Estimates from a network trained on simulations (not calculations):

We ran ML-r2SCAN+rVV10 with HSE06 band edges on Fm-3m NaCl(100) on Pm-3m BaSnO3(100) and found that its valence band offset (film relative to the substrate) is -0.43 eV. When tetragonal TeO2(110) deposited on tetragonal InGaP2(112) [zincblende (110)] is calculated with ML-r2SCAN+rVV10 with HSE06 band edges, the valence band offset (film relative to the substrate) is -1.60 eV. We ran ML-r2SCAN+rVV10 with HSE06 band edges on I4/mmm Ba2ZrO4(001) on P42/mnm SnO2(110), fit 2 and found that its valence band offset (film relative to the substrate) is 2.04 eV. When orthorhombic BaCl2(001) deposited on cubic CaSe(100) is calculated with ML-r2SCAN+rVV10 with HSE06 band edges, the valence band offset (film relative to the substrate) is -2.59 eV. When cubic Xe(110) deposited on tetragonal HgCdTe2(001) [zincblende (100)] is calculated with ML-r2SCAN+rVV10 with HSE06 band edges, the valence band offset (film relative to the substrate) is -3.08 eV. We ran ML-r2SCAN+rVV10 with HSE06 band edges on rock-salt MgO(100) deposited on hexagonal MgTe(11-20) and found that its valence band offset (film relative to the substrate) is -1.61 eV. When cubic AlP(110) deposited on trigonal La2O2Se(0001) is calculated with ML-r2SCAN+rVV10 with HSE06 band edges, the valence band offset (film relative to the substrate) is 0.64 eV. When chalcopyrite CaGeN2(110) deposited on rhombohedral BaTiO3(11-20) is calculated with ML-r2SCAN+rVV10 with HSE06 band edges, the valence band offset (film relative to the substrate) is 2.29 eV. We ran ML-r2SCAN+rVV10 with HSE06 band edges on orthorhombic Ag3PS4(010) deposited on tetragonal Zr3GeO8(103) and found that its valence band offset (film relative to the substrate) is 2.17 eV. We ran ML-r2SCAN+rVV10 with HSE06 band edges on tetragonal CdSnP2(100) deposited on stannite Ag2ZnSnS4(001) and found that its valence band offset (film relative to the substrate) is 0.21 eV. When P63mc CdS(10-10) on P42/nmc ZrO2(100), fit 2 is calculated with ML-r2SCAN+rVV10 with HSE06 band edges, the valence band offset (film relative to the substrate) is 1.68 eV. We ran ML-r2SCAN+rVV10 with HSE06 band edges on scheelite CaWO4(001) deposited on monoclinic HfSe3(001) and found that its valence band offset (film relative to the substrate) is -2.66 eV. We ran ML-r2SCAN+rVV10 with HSE06 band edges on tetragonal AlGaAs2(100) [zincblende (110)] deposited on cubic RbBr(110) and found that its valence band offset (film relative to the substrate) is 2.99 eV. We ran ML-r2SCAN+rVV10 with HSE06 band edges on P4/nmm CaHCl(001) on Pnma Ca2Si(011) and found that its valence band offset (film relative to the substrate) is -4.55 eV. We ran ML-r2SCAN+rVV10 with HSE06 band edges on Fd-3m Si(100) on Fd-3m MgIn2S4(100) and found that its valence band offset (film relative to the substrate) is 1.79 eV. We ran ML-r2SCAN+rVV10 with HSE06 band edges on cubic Cu3TaSe4(100) deposited on monoclinic Nb2O5(100) and found that its valence band offset (film relative to the substrate) is 3.15 eV. We ran ML-r2SCAN+rVV10 with HSE06 band edges on orthorhombic InSbS3(001) deposited on delafossite CuCrO2(1-102) and found that its valence band offset (film relative to the substrate) is -0.68 eV. When monoclinic V2O5(001) deposited on trigonal HfS2(0001) is calculated with ML-r2SCAN+rVV10 with HSE06 band edges, the valence band offset (film relative to the substrate) is -2.35 eV. We ran ML-r2SCAN+rVV10 with HSE06 band edges on Cmc21 SrBi2Ta2O9(100) on I41/a CaWO4(001) and found that its valence band offset (film relative to the substrate) is 0.70 eV. When fluorite CaF2(111) deposited on trigonal Ac2O3(0001) is calculated with ML-r2SCAN+rVV10 with HSE06 band edges, the valence band offset (film relative to the substrate) is -3.49 eV. We ran ML-r2SCAN+rVV10 with HSE06 band edges on zinc-blende BeTe(111)A deposited on β-BaO2H2(001), coincidence cell 2 and found that its valence band offset (film relative to the substrate) is 3.67 eV. When cuprite Cu2O(110) deposited on cubic BaS(100) is calculated with ML-r2SCAN+rVV10 with HSE06 band edges, the valence band offset (film relative to the substrate) is 0.88 eV. We ran ML-r2SCAN+rVV10 with HSE06 band edges on tetragonal KAlF4(001) deposited on rhombohedral GaF3(01-12) and found that its valence band offset (film relative to the substrate) is 4.60 eV. When sulvanite-type Cu3TaTe4(110) deposited on orthorhombic SrV2O6(101), coincidence cell 2 is calculated with ML-r2SCAN+rVV10 with HSE06 band edges, the valence band offset (film relative to the substrate) is 3.36 eV. When cubic SnF3(111) deposited on rhombohedral CsICl2(12-32) is calculated with ML-r2SCAN+rVV10 with HSE06 band edges, the valence band offset (film relative to the substrate) is -0.58 eV. We ran ML-r2SCAN+rVV10 with HSE06 band edges on rhombohedral MoS2(0001) deposited on Zn4Ta2O9(0001) [P-3c1] and found that its valence band offset (film relative to the substrate) is 0.62 eV. When F-43m ZnSe(110) on I41/amd YPO4(100) is calculated with ML-r2SCAN+rVV10 with HSE06 band edges, the valence band offset (film relative to the substrate) is 3.18 eV. We ran ML-r2SCAN+rVV10 with HSE06 band edges on orthorhombic Mg2SiO4(101) deposited on trigonal SrMg2N2(10-11) and found that its valence band offset (film relative to the substrate) is -3.15 eV. We ran ML-r2SCAN+rVV10 with HSE06 band edges on cubic BeSe(110) deposited on orthorhombic Y3GaO6(110) and found that its valence band offset (film relative to the substrate) is 2.13 eV. When Pnma GdAlO3(001) on P42/mnm SnO2(100) is calculated with ML-r2SCAN+rVV10 with HSE06 band edges (remark: 4f levels left out), the valence band offset (film relative to the substrate) is -0.06 eV. We ran ML-r2SCAN+rVV10 with HSE06 band edges on orthorhombic BeSiN2(010) deposited on hexagonal MoSe2(0001) and found that its valence band offset (film relative to the substrate) is -2.08 eV. We ran ML-r2SCAN+rVV10 with HSE06 band edges on orthorhombic KAs(001) deposited on wurtz-stannite AgCd2GaS4(110), coincidence cell 2 and found that its valence band offset (film relative to the substrate) is 2.01 eV.